At the ML-r²SCAN level, AlCaCu5NbPt2 [P-3m1, #164] shows a Young's modulus of 104 GPa.
At the ML-r²SCAN level, CuMgO2 [P4/mmm, #123] shows a Young's modulus of 245 GPa.